These calculated values have been blurred a little, so none is exact

A single H interstitial as a nearest neighbour of the C-on-O substitution in alpha-quartz SiO2 was studied in approximate HSE06 (remark: the host may rearrange around C_O–H_i(-3); C_O–H_i(-3) may not be converged; at or just beyond a band edge in HSE06), where its transition level for -1/-3 relative to the VBM equals 7.8 eV.

Within approximate HSE06, O at a site normally held by C and a single C vacancy on neighbouring sites in 4H-SiC is found to have a location of ε(+2/+1) above the valence band edge of 1.24 eV.

Within approximate HSE06, the W_Hf-H_i complex in Hf0.5Zr0.5O2 in hafnia's polar orthorhombic form, with Hf and Zr in alternate (001) planes is found to have a transition level above valence band (+2/+1) of 3.31 eV.

Within approximate HSE06, a complex of a scandium atom occupying a hafnium site and a hydrogen interstitial in HfO2 in Pca21 is found to have a +1/0 ionization level above the VBM of 0.44 eV.